- LuCa₃Be₄Ge₄ (space group P6̄m2, #187): ML-DFT-r2SCAN bulk resistivity at room temperature 32.8 micro-ohm cm
- LaY₃Sb₄ (space group Pm3̄m, #221): ML-DFT-PBEsol bulk resistivity at room temperature 26.7 micro-ohm cm